Machine-learning estimates, not calculations

At the ML-r2SCAN+rVV10 level, a film of monoclinic Cu2SiSe3(010) on cubic CdTe(110) shows an ideal work of separation of 0.32 J/m².
According to ML-r2SCAN+rVV10, a film of hexagonal MoP(10-11) on cubic Ca(100) has an ideal work of separation of 2.18 J/m².
At the ML-r2SCAN+rVV10 level, Fm-3m Pd(100) on P63/mmc Ti(10-10) shows an ideal work of separation of 5.47 J/m².
At the ML-r2SCAN+rVV10 level, a film of β-Mn-type Mo3Al2C(110) on trigonal Nd2O2Se(0001) (remark: this method failed a lab check: work of separation) shows an ideal work of separation of 1.57 J/m².